Output of a DFT surrogate for materials that may not exist.

Task: estimate the ML-r2SCAN+rVV10 shifted to the HSE06 gap result for ScYBrCl2 (C2/m, #12).
Answer: efficiency of an ideal solar cell 0.5 μm thick by direct absorption 26.8 %

Q: What does ML-r2SCAN shifted to the HSE06 gap + spin-orbit coupling give for sodium scandium bismuth selenide (Na3ScBi2Se6) (C2/m, #12)?
A: The efficiency of an ideal solar cell 0.5 μm thick by direct absorption is 20.4 %.

Task: estimate the ML-r2SCAN+rVV10 shifted to the HSE06 gap result for RbCaLuScRhCl10 (P21/c).
Answer: efficiency of an ideal solar cell 0.5 μm thick by direct absorption 1.3 %

Q: What does ML-r2SCAN shifted to the HSE06 gap + spin-orbit coupling give for CaNaB5O9 (P21/c, #14)?
A: The efficiency of an ideal solar cell 0.5 μm thick by direct absorption is 0.0 %.